- V3Zn3AsP4O22 (P-1), neutral V vacancy, V-rich: ML-r2SCAN meta-GGA ΔEf 11.37 eV
- InHf2C (P6_3/mmc, #194), neutral C vacancy defect, carbon-rich environment: ML-r2SCAN meta-GGA ΔEf 3.95 eV
- Zr7HfBa8O24 (I4/mmm, #139), neutral O vacancy defect, oxygen-rich environment: ML-r2SCAN meta-GGA ΔEf 6.72 eV
- Ge2BiC (Cmcm, #63), neutral C vacancy defect, carbon-rich environment: ML-r2SCAN meta-GGA ΔEf 1.42 eV
- Ta2NbZn (P21/m), neutral Ta vacancy, Ta-rich: ML-r2SCAN meta-GGA ΔEf 2.73 eV
- SnCuY3S7 (P6_3, #173), neutral Y vacancy defect, yttrium-rich environment: ML-r2SCAN meta-GGA ΔEf 8.45 eV
- Ti4Fe2P3W2 (P1, #1), neutral Fe vacancy defect, iron-rich environment: ML-r2SCAN meta-GGA ΔEf 0.93 eV
- IrSn2O6 (Pnnm, #58), neutral O vacancy defect, oxygen-rich environment: ML-r2SCAN meta-GGA ΔEf 3.65 eV
- Nb10Si6N (P-31m), neutral N vacancy, N-rich: ML-DFT-LDA ΔEf 2.77 eV
- LaSi2 (Cmcm), neutral La vacancy, La-rich: ML-r2SCAN meta-GGA ΔEf 3.93 eV
- Sc5AgGa2 (P1), neutral Ga vacancy, Ga-rich: ML-DFT-LDA ΔEf 2.62 eV
- Au3SbS3 (R3c, #161), neutral S vacancy defect, sulfur-rich environment: ML-r²SCAN+rVV10 ΔEf 1.63 eV
- AlAs (P6_3mc, #186), neutral Al vacancy defect, aluminum-rich environment: ML-r2SCAN meta-GGA ΔEf 4.73 eV
- AlIr2 (Pnma, #62), neutral Ir vacancy defect, iridium-rich environment: ML-r2SCAN meta-GGA ΔEf 1.29 eV
- Mg8IrAu2 (C2/m), neutral Ir vacancy, Ir-rich: ML-r2SCAN meta-GGA ΔEf 2.21 eV
- RuBaO3 (R3m, #160), neutral O vacancy defect, oxygen-rich environment: ML-r2SCAN meta-GGA ΔEf 3.34 eV
- Ga8PtO8 (Fm-3m, #225), neutral Pt vacancy defect, platinum-rich environment: ML-r²SCAN+rVV10 ΔEf 4.19 eV
- CoY3C4 (Immm, #71), neutral C vacancy defect, carbon-rich environment: ML-r2SCAN meta-GGA ΔEf 1.62 eV
- V3Mg4NaO12 (I-42d, #122), neutral O vacancy defect, oxygen-rich environment: ML-r²SCAN+rVV10 ΔEf 5.25 eV
- Ti4Ga2NaKO12 (P2_1/m, #11), neutral Ti vacancy defect, titanium-rich environment: ML-r2SCAN meta-GGA ΔEf 13.47 eV
- TaNaB3 (R-3m, #166), neutral B vacancy defect, boron-rich environment: ML-r2SCAN meta-GGA ΔEf 2.64 eV
- ThRa7B6TeO20 (R-3, #148), neutral B vacancy defect, boron-rich environment: ML-r2SCAN meta-GGA ΔEf 7.17 eV
- MgZn2Se3 (Cc), neutral Mg vacancy, Mg-rich: ML-r²SCAN+rVV10 ΔEf 5.25 eV
- AgSeS (R3m, #160), neutral S vacancy defect, sulfur-rich environment: ML-r2SCAN meta-GGA ΔEf 0.36 eV
- La6Ir2Te3Se (C2/m), neutral Se vacancy, Se-rich: ML-r²SCAN+rVV10 ΔEf 4.92 eV
- Ga5O7 (Pc, #7), neutral O vacancy defect, oxygen-rich environment: ML-r2SCAN meta-GGA ΔEf 3.65 eV
- Ti3NiIn2N (Fd-3m), neutral Ti vacancy, Ti-rich: ML-r2SCAN meta-GGA ΔEf 2.49 eV
- zeta phase Zn13Fe, neutral Zn vacancy defect, zinc-rich environment: ML-r2SCAN meta-GGA ΔEf 0.34 eV
- MoOSe (Cmce, #64), neutral O vacancy defect, oxygen-rich environment: ML-r2SCAN meta-GGA ΔEf 4.67 eV
- PbGa4Se2O12 (P-1), neutral O vacancy, O-rich: ML-r2SCAN meta-GGA ΔEf 2.58 eV
- CdSrO2 (Pnma, #62), neutral O vacancy defect, oxygen-rich environment: ML-r2SCAN meta-GGA ΔEf 3.79 eV
- Mg3YN3 (P4/mmm), neutral N vacancy, N-rich: ML-r2SCAN meta-GGA ΔEf 2.45 eV